Values estimated by a neural network for materials that may not exist (not simulated directly)

ML-r2SCAN+rVV10 with HSE06 band edges run on Be(0001) on LiTaO3(11−20) (lithium niobate structure) finished: φBn = 1.1 eV
ML-r2SCAN+rVV10 with HSE06 band edges run on AgMg(110) on LiYF4(101) (scheelite structure) finished: φBn = 2.9 eV
ML-r2SCAN+rVV10 with HSE06 band edges run on Tl(0001)/HfSiO4(100) (zircon structure) interface finished: φBn = 2.1 eV
ML-r2SCAN+rVV10 with HSE06 band edges run on Rh(001)/K-terminated KMgF3(001) (cubic perovskite structure) interface finished: φBn = 5.7 eV
ML-r2SCAN+rVV10 with HSE06 band edges run on Rh(001)/ScN(001) (rock salt structure) interface finished: φBn = 0.1 eV
ML-r2SCAN+rVV10 with HSE06 band edges run on Ti(0001)/SrF2(110) (fluorite structure) interface finished: φBn = 2.1 eV
ML-r2SCAN+rVV10 with HSE06 band edges run on Ti(0001)/La2SiO5(100) (X1 oxyorthosilicate structure) interface finished: φBn = 1.5 eV
ML-r2SCAN+rVV10 with HSE06 band edges run on Sb(0001)/TiO2(110) (rutile structure) interface finished: φBn = 0.6 eV
ML-r2SCAN+rVV10 with HSE06 band edges run on Ga(010)/Al-terminated LiAlO2(101) (γ-LiAlO2 structure) interface finished: φBn = 2.9 eV
ML-r2SCAN+rVV10 with HSE06 band edges run on Cu(001) on LaScO3(001) (orthorhombic perovskite structure) finished: φBn = 2.3 eV
ML-r2SCAN+rVV10 with HSE06 band edges run on CuAu(101)/Sr-terminated SrZrO3(101) (orthorhombic perovskite structure) interface finished: φBn = 2.3 eV
ML-r2SCAN+rVV10 with HSE06 band edges run on Pb(111)/YF3(010) (β-YF3 structure) interface finished: φBn = 3.4 eV
ML-r2SCAN+rVV10 with HSE06 band edges run on NiAl(110) on WO3(010) (monoclinic tungsten trioxide structure) finished: φBn = -0.1 eV
ML-r2SCAN+rVV10 with HSE06 band edges run on Al3Sc(111) on CaMoO4(001) (scheelite structure) finished: φBn = 0.5 eV
ML-r2SCAN+rVV10 with HSE06 band edges run on W(110)/C(110) (diamond structure) interface finished: φBn = 4.1 eV
ML-r2SCAN+rVV10 with HSE06 band edges run on Ru(0001) on AlPO4(10−12) (berlinite structure) finished: φBn = 2.9 eV
ML-r2SCAN+rVV10 with HSE06 band edges run on Fe(110) on HfO2(111) (baddeleyite structure) finished: φBn = 1.7 eV
ML-r2SCAN+rVV10 with HSE06 band edges run on Ni(001) on CaWO4(001) (scheelite structure) finished: φBn = 1.4 eV
ML-r2SCAN+rVV10 with HSE06 band edges run on CuZn(110)/KCl(110) (rock salt structure) interface finished: φBn = 3.0 eV
ML-r2SCAN+rVV10 with HSE06 band edges run on TiN(001)/MgWO4(−111) (wolframite structure) interface finished: φBn = 0.4 eV
ML-r2SCAN+rVV10 with HSE06 band edges run on Pt(001)/TiO2(101) (anatase structure) interface finished: φBn = 0.5 eV
ML-r2SCAN+rVV10 with HSE06 band edges run on Na(110)/BiOCl(001) (matlockite structure) interface finished: φBn = -0.4 eV
ML-r2SCAN+rVV10 with HSE06 band edges run on Ta(110) on NaF(110) (rock salt structure) finished: φBn = 1.9 eV
ML-r2SCAN+rVV10 with HSE06 band edges run on Bi(0001)/ZrO2(001) (baddeleyite structure) interface finished: φBn = 1.4 eV